Predictions of a model fitted to DFT:

* Al$_{5}$KP$_{4}$Te$_{2}$ in I$\bar{4}$m2: ML-HSE optical dielectric constant 6.89